Surrogate-model predictions for real and hypothetical materials.

[ML-r²SCAN+rVV10] monolayer PdS2 on Mg(0001): unrelaxed work of separation = 2.99 J/m²
[ML-r2SCAN] AmNbO4 [P2/c]: mean electron effective mass = 11.9 m_e
[ML-r²SCAN+rVV10] rhombohedral Cs4CaCl6 [R-3c, no. 167]: shear modulus = 8.8 GPa
[ML-r²SCAN with HSE06 band edges] trigonal yttrium oxide [P-3m1, no. 164], vanadium-on-Y substitution (remark: further charges may be stable): transition level above valence band (0/-1) = 4.33 eV
[ML-HSE06 with spin–orbit coupling] InAs0.8125Sb0.1875/In0.5625Al0.375Ga0.0625As0.625P0.375 on InP(110) (remark: this method failed a lab check): electron barrier from the first layer into the second = 0.49 eV
[ML-r²SCAN+rVV10 with HSE06 band edges] 1L-HfSe2 on a Hf(10-10) electrode (remark: this method failed a lab check): electron barrier = 0.26 eV
[ML-r²SCAN with HSE06's shift] melt-quenched amorphous HfO2–TiO2–ZnO (49 mol% HfO2, 46 mol% TiO2, 5 mol% ZnO) (remark: a learned potential made the glass; this method failed a lab check): predicted Tauc gap = 4.20 eV
[ML-r2SCAN] cubic nickel hexacyanoplatinate [Fm-3m, no. 225]: mean lattice thermal conductivity with one isotope of each element at 300 K by the Boltzmann equation in r2SCAN = 3.8 W/(m K)